Surrogate-model predictions

the Sr (001)–orthorhombic perovskite-type CaTiO3 (001) interface was studied in surrogate r²SCAN+rVV10 (remark: this method failed a lab check: a work of adhesion's change between two substrates), where its ideal work of separation (W_sep) equals 1.03 J/m2.

Within surrogate r²SCAN+rVV10, Pm-3m NdCd(100) on Pa-3 CoS2(100) is found to have a separation work of 4.53 J/m2.

rhombohedral Sb2Te2Se (0001)/monoclinic XeF3 (10-1) was studied in surrogate r²SCAN+rVV10, where its separation work equals 0.2 J/m2.

cubic LaMg2 (110)/cubic RuAl (100) was studied in surrogate r²SCAN+rVV10, where its separation work equals 4.23 J/m2.

hexagonal MoC (11-20)/orthorhombic Ta5B6 (010) was studied in surrogate r²SCAN+rVV10, where its separation work equals 4.79 J/m2.

rutile IrO2 (100)/rhombohedral Sb2Te3 (0001) was studied in surrogate r²SCAN+rVV10 (remark: this method failed a lab check: work of separation), where its separation work equals 0.73 J/m2.

Within surrogate r²SCAN+rVV10, MoSi2-type TaNi2 (112)/rock-salt InTe (110) is found to have a separation work of 2.39 J/m2.

R-3 YI3(0001) on Fm-3m ZrO2(111) was studied in surrogate r²SCAN+rVV10, where its separation work equals 0.31 J/m2.

orthorhombic Ni2Ge (001)/rutile IrO2 (110) was studied in surrogate r²SCAN+rVV10, where its separation work equals 2.79 J/m2.

Within surrogate r²SCAN+rVV10, cubic CoSi2 (111)/tetragonal Sn (110) is found to have a separation work of 1.72 J/m2.

R-3c LaCuO3(01-12) on Fd-3m HfW2(100) was studied in surrogate r²SCAN+rVV10, where its separation work equals 8.14 J/m2.

Within surrogate r²SCAN+rVV10, the Pb (001)–anti-anatase-type Mo2N (100) interface (remark: this method has passed no lab check, and failed one on pairs that react) is found to have an ideal work of separation (W_sep) of 1.65 J/m2.